ML-r²SCAN+rVV10 with HSE06 band edges gives a lithium substitutional on cadmium in RbCdCl₃ (Pnma, no. 62) (remark: further charges may be stable) a (0/-1) charge transition level above the VBM of 1.33 eV.

ML-r²SCAN+rVV10 predicts that CdAg₂SnRhS₈ (Pbcm, no. 57) has an estimated bandgap energy of 0.00 eV.

ML-r²SCAN+rVV10 with HSE06 band edges gives Eu on La's site in BaLaAuSeS2 (Cmcm) (in the growth that favours it most) (remark: further charges may be stable) a formation energy ΔEf with the Fermi level at the center of the bandgap of 0.09 eV.

ML-r²SCAN+rVV10 with HSE06 band edges predicts that P-3m1 SrMg2As2(0001) on P63/mmc MoSe2(0001) has a VBO (film relative to the substrate) of 0.93 eV.

ML-r²SCAN+rVV10 with HSE06 band edges gives the TaN (112̄0) (P6̄2m)/hexagonal BaAgSb (112̄0) interface (remark: this method failed a lab check) a Schottky barrier to the conduction band of 0.47 eV.

ML-r²SCAN predicts that GaAs (001) contacted by Ru₂Si has a γ_int of 1.13 J/m².

ML-r²SCAN predicts that Ta₃Be₇Co₂SiNi₂ (R3̄m, no. 166) has an estimated bandgap energy of 0.00 eV.

ML-r²SCAN+rVV10 predicts that a film of Cr (110) on Zr-terminated CaZrO₃ (010) (remark: this method failed a lab check) has a separation work of 1.92 J/m².

ML-r²SCAN gives Pt₅AgSi (P4/mmm, no. 123) a shear modulus μ of 62 GPa.

ML-r²SCAN+U predicts that YMo₂Se₆ (C2/m, no. 12) has a ΔEf of -0.92 eV/atom.

ML-r²SCAN+rVV10 predicts that the IrO₂ (110)–1L PtSe₂ interface has an unrelaxed interfacial cleavage energy of 0.77 J/m².

ML-r²SCAN predicts that Ce2FeIr3 (R-3m) has a bare plasma frequency ωpl of 2.66 eV.

ML-r²SCAN gives the (112̄1) surface of SrHf₂N₃ (P3̄m1, no. 164) an E_surf of 1.29 J/m².

ML-r²SCAN with HSE06 band edges predicts that an yttrium substitutional on tin in Cu₂CdSnSe₃S (Cm, no. 8) (remark: further charges may be stable) has a (+1/0) charge transition level above the VBM of 0.06 eV.

ML-r²SCAN+rVV10 predicts that SnLiInSe₃ (Cmcm, no. 63) (T/K = 300) has an isotopically pure lattice thermal conductivity of 1.01 W/(m·K).

ML-r²SCAN+rVV10 with HSE06 band edges gives the CuZn (110)–1L SnS interface (remark: this method failed a lab check) a Schottky barrier to the conduction band of 0.97 eV.

ML-r²SCAN+rVV10 with HSE06 band edges predicts that a lithium substitutional on magnesium in MgHgCd₂S₄ (I4̄2m, no. 121) (remark: further charges may be stable) has a (0/-1) charge transition level above the VBM of 0.35 eV.

ML-r²SCAN predicts that KBF₄ (Pnma, no. 62) has an estimated bandgap energy of 7.71 eV.

ML-r²SCAN predicts that Ho₂HgO₄ (C2/m, no. 12) has an average LTC at room temperature excluding isotope scattering, from r2SCAN Boltzmann transport calculations of 5.2 W/(m·K).

ML-r²SCANh predicts that NaCeSiS₄ (P2₁/m, no. 11) has a low-frequency dielectric constant of 12.4.

ML-r²SCAN+rVV10 gives a-La₂O₃-Ta₂O₅-HfO₂ (13.1 mol% Ta₂O₅ and 13.1 mol% HfO₂, balance La₂O₃) (remark: a learned potential made the glass) an elastic modulus of 85 GPa.

ML-HSE06 + spin-orbit coupling predicts that In₀.₁₂₅Al₀.₅₆₂₅Ga₀.₃₁₂₅Sb/InAs, strained to InP (001) (remark: this method failed a lab check) has a CBO (second layer relative to the first layer) of -1.07 eV.

ML-r²SCAN predicts that ZnO (101̄0) contacted by ScGe has a γ_int of -3.52 J/m².

an ML model of a learned potential gives a-Al₂O₃-Y₂O₃-Ga₂O₃-Ta₂O₅ (26 mol% Y₂O₃, 21 mol% Ga₂O₃ and 17 mol% Ta₂O₅, balance Al₂O₃) a ρ_mass of 4.98 g/cm^3.